Machine-learning estimates, not calculations

| crystal | theory | remark | work of separation [J/m²] |
|---|---|---|---|
| Re (0001) [P63/mmc]/Ba2ZnAs2 (010) [Ibam] stack | estimated r2SCAN+rVV10 | this method failed a lab check: work of separation | 1.38 |
| TaN (10-10) [P-62m]/ThN (100) [Fm-3m] stack | estimated r2SCAN+rVV10 | - | 3.07 |
| YGe (001) [Cmcm]/LaFeO3 (100) [Pnma] stack | estimated r2SCAN+rVV10 | this method failed a lab check: work of separation | 1.71 |
| ThN (111) [Fm-3m]/Pt3Ge (101) [I4/mcm] stack | estimated r2SCAN+rVV10 | - | 4.48 |
| Fm-3m Ni(111) on R-3c AlF3(10-11) | estimated r2SCAN+rVV10 | this method failed a lab check: work of separation | 0.69 |
| NbB (111) [Cmcm]/Ca2PI (0001) [R-3m] stack | estimated r2SCAN+rVV10 | this method failed a lab check: work of separation | 0.39 |
| Xe (111) [Fm-3m]/Ca2SnO4 (010) [Pbam] stack | estimated r2SCAN+rVV10 | - | 0.24 |
| GaAs (110) [F-43m]/ThNiSn (110) [F-43m] stack | estimated r2SCAN+rVV10 | - | 1.58 |
| I4/mmm TaNi2(001) on Pm-3m ScAl3(110) | estimated r2SCAN+rVV10 | - | 3.9 |
| NbRh3 (100) [Pm-3m]/Co (110) [Fm-3m] stack | estimated r2SCAN+rVV10 | - | 4.57 |
| P-6m2 WN(10-12) on I4/m Ti4O5(001) | estimated r2SCAN+rVV10 | - | 3.72 |
| ScPd3 (111) [Pm-3m]/SnNb2O6 (100) [C2/c] stack | estimated r2SCAN+rVV10 | this method failed a lab check: work of separation | 1.61 |
| NdZn (110) [Pm-3m]/SiC (110) [F-43m] stack | estimated r2SCAN+rVV10 | this method failed a lab check: work of separation | 2.92 |
| ScSi (010) [Cmcm]/Zr5Si3 (10-10) [P63/mcm] stack | estimated r2SCAN+rVV10 | - | 2.78 |
| InGaO3 (0001) [P63/mmc]/SrAgP (10-12) [P63/mmc] stack | estimated r2SCAN+rVV10 | - | 1.92 |
| CrO2 (100) [P42/mnm]/InTe (111) [Fm-3m] stack | estimated r2SCAN+rVV10 | - | 1.14 |
| Y2C (0001) [R-3m]/LuMg (110) [Pm-3m] stack | estimated r2SCAN+rVV10 | - | 1.9 |
| Pt2Si (100) [I4/mmm]/FeB (110) [Pnma] stack | estimated r2SCAN+rVV10 | - | 3.43 |
| YSi2 (10-10) [P6/mmm]/TaB2 (10-11) [P6/mmm] stack | estimated r2SCAN+rVV10 | - | 2.15 |
| Cu (100) [Fm-3m]/Nb3Sn (100) [Pm-3n] stack | estimated r2SCAN+rVV10 | - | 3.15 |
| Pd2Ge (10-10) [P-62m]/CoPt (001) [P4/mmm] stack | estimated r2SCAN+rVV10 | - | 3.76 |
| Cr(110) on ZrC(110) (rock salt structure) | estimated r2SCAN+rVV10 | this method has passed no lab check, and failed one on pairs that react | 4.49 |
| MnPt (110) [P4/mmm]/Ga (100) [Cmce] stack | estimated r2SCAN+rVV10 | - | 2.94 |
| Ti2C (100) [Fd-3m]/Hf3Te2 (001) [I4/mmm] stack | estimated r2SCAN+rVV10 | - | 1.08 |
| Pm-3m RuAl(110) on C2/c VS4(11-1) | estimated r2SCAN+rVV10 | this method failed a lab check: work of separation | 1.88 |
| CaF2 (110) [Fm-3m]/Na2S (110) [Fm-3m] stack | estimated r2SCAN+rVV10 | - | 0.61 |
| AlGaAs2 (100) [P-4m2] [zincblende (110)]/Rb2O (111) [Fm-3m] stack | estimated r2SCAN+rVV10 | - | 0.41 |
| BaAg5 (11-21) [P6/mmm]/ThN (100) [Fm-3m] stack | estimated r2SCAN+rVV10 | - | 1.51 |
| AuZn (111) [Pm-3m]/ZnAl2O4 (111) [Fd-3m] stack | estimated r2SCAN+rVV10 | this method failed a lab check: work of separation | 2.67 |
| FeNi (001) [P4/mmm]/RuIn3 (001) [P42/mnm] stack | estimated r2SCAN+rVV10 | this method failed a lab check: work of separation | 2.39 |
| Fm-3m LaTe(100) on Im-3m Nb(100) | estimated r2SCAN+rVV10 | - | 2.12 |
| Fm-3m Ca(111) on Pnnm CrB4(100) | estimated r2SCAN+rVV10 | - | 3.16 |